## Nb6C5 in contact with CdSe(0001)
ML-DFT (r2SCAN) results
γ_int: 0.61 J/m2